rhombohedral ScGaO3 in R3m | ML-r2SCAN meta-GGA | electronic permittivity: 4.10
orthorhombic CoF2 in Pbcn | ML-HSE06 hybrid DFT | electronic permittivity: 2.40
Sr2(BO3)Cl in Pbam | ML-r2SCAN meta-GGA | electronic permittivity: 2.79
Cd4As4O11S in P-1 | ML-r2SCAN meta-GGA | electronic permittivity: 3.72
CaSmAlO4 in I4mm | ML-r2SCAN meta-GGA | electronic permittivity: 3.90
orthorhombic Li2NiInF7 in Imma | ML-HSE06 hybrid DFT | electronic permittivity: 2.10
CsLa2NbO6 in P21/c | ML-HSE06 hybrid DFT | electronic permittivity: 3.84
rhombohedral CaSO4 in R3m | ML-HSE06, on the structure from r²SCAN | electronic permittivity in HSE06: 2.26